Values estimated by a neural network for materials that may not exist (not calculations):

ML-r2SCAN predicts that Zn2HgLiBS5 (P1, #1) has a static ε_r of 11.

ML-r2SCAN gives an Au3Be/a-ZrO2 gate stack (remark: a learned potential made the glass) an unrelaxed W_sep of 1.8 J m⁻².

ML-r2SCAN predicts that BiY3Pr2 (I4mm, #107) has a formation enthalpy of -0.4 eV per atom.

ML-r2SCAN gives a largely disordered Zr3Pt/a-ZrO2 gate stack (remark: a learned potential made the glass) an unrelaxed W_sep of 4.4 J m⁻².

ML-r2SCAN+rVV10 predicts that Ba4P2Se (I41/amd, #141) has an average electron effective mass of 0.4 m_e.

ML-r2SCAN predicts that the (10-1) surface of EuCoSi2 (P21/m) has a surface energy per unit area of 1.4 J m⁻².

ML-r2SCAN predicts that PdC8F13 (Cmm2, #35) has a r2SCAN high-frequency relative permittivity of 2.4.

ML-r2SCAN+rVV10 predicts that ScLi6H3O5N2·H2O (C2) has a bulk modulus of 42 GPa.

ML-r2SCAN+rVV10 with HSE06 band edges predicts that I41/amd YSi2(001) on P-4m2 AlGaAs2(112) [zincblende (110)] (remark: this method failed a lab check) has an electron injection barrier of 0.9 eV.

ML-HSE06 predicts that Ge2PBr (R-3m, #166) has a predicted VBM–CBM gap of 0.2 eV.

ML-r2SCAN+rVV10 gives LiPb(10-11) [R-3m] on a MnAs(10-10) [P63/mmc] substrate (remark: this method failed a lab check) an ideal work of separation (W_sep) of 1.2 J m⁻².

ML-r2SCAN gives the LaF3In4 (110) surface (P4/mmm, #123) a vacuum work function of 3.4 eV.

ML-r2SCAN with hybrid band edges predicts that a-Ga0.7Hf0.3O1.65/GaN (remark: a learned potential made the glass; this method failed a lab check) has a CBO (Ga0.7Hf0.3O1.65 relative to GaN) of 0.9 eV.

ML-r2SCAN gives the (11-20) surface of AgPuF6 (R-3) a VBM depth below vacuum of 7.9 eV.

ML-r2SCAN predicts that Pt3Fe2S8 (C2/m, #12) has a bulk modulus of 63 GPa.

ML-HSE06 predicts that Hf7TaW16O56 (P1, #1) has a predicted VBM–CBM gap of 1.0 eV.

ML-HSE06 predicts that La on Ra's site in RaV2TeO8 (P21/c) (remark: further charges may be stable) has a (0/+1) donor level above the valence band of 2.3 eV.

ML-HSE06 + SOC gives the InP/InAlAs (In fraction 0.5625) heterojunction, strained to GaAs0.0625Sb0.9375 (001) (remark: this method failed a lab check) a band offset VBM(InP) − VBM(In0.5625Al0.4375As) of -0.2 eV.

ML-r2SCAN+rVV10 predicts that the ThRaS3 (100) surface (Pnma, #62) has a surface energy per unit area of 0.7 J m⁻².

ML-r2SCAN gives amorphous germanium-antimony-tellurium-selenium (33 at.% Ge, 9 at.% Sb, 49 at.% Te and 9 at.% Se) (remark: a learned potential made the glass) an ε(0) of 31.

ML-r2SCAN gives the ZrGaLaO5 (110) surface (C2/c, #15) (from the bulk band edges) a VBM depth below vacuum of 6.5 eV.

ML-r2SCAN+rVV10 predicts that Ag2KAsBr6 (R3, #146) has an average electron effective mass of 1.1 m_e.

ML-r2SCAN predicts that AuV2H (P3m1, #156) has a resistivity ρ at 300 K of 25 μΩ-cm.

ML-r2SCAN+rVV10 predicts that In4Na6Rb2Te9 (R3, #146) has an average electron effective mass of 0.5 m_e.

ML-r2SCAN with HSE06 band edges predicts that Sr on Cs's site in Cs2ZrGe3O9 (P63/m) (remark: further charges may be stable) has a (0/+1) donor level above the valence band of 4.8 eV.

ML-r2SCAN+rVV10 predicts that the (121) surface of As2TeS2 (Pnn2) has a surface energy per unit area of 0.3 J m⁻².

ML-r2SCAN predicts that WCa7N6 (Pbcn, #60) has a hole eff. mass of 5 m_e.

ML-r2SCAN+U predicts that C4H4CdN4O6 (P21/c, #14) has a predicted VBM–CBM gap of 3.6 eV.

ML-r2SCAN+rVV10 with HSE06 band edges predicts that the Pt3Sn(111)/YF3(001) interface has an electron injection barrier of 5.0 eV.

ML-r2SCAN predicts that In as a dilute alloying solute in Ti (P63/mmc, #194) has a solution enthalpy referenced to the pure solute element of -0.6 eV.

ML-r2SCAN+rVV10 with HSE06 band edges predicts that the BiGaO3(001) [Pcca]/MoTe2(0001) [P63/mmc] interface has a band offset VBM(BiGaO3) − VBM(MoTe2) of -1.9 eV.

ML-r2SCAN gives Y2Th4Zr6Si3W9 (P3m1, #156) a predicted VBM–CBM gap of 0.0 eV.